| Compound | Space group | Theory | Result |
|---|---|---|---|
| Bi15InNi8O32 | P1 | ML-r²SCAN+U | estimated energy band gap 2.08 eV |
| ZrNCl monolayer on a Td-WTe2 electrode | - | ML-r²SCAN+rVV10 | unrelaxed work of adhesion 0.22 J/m2 |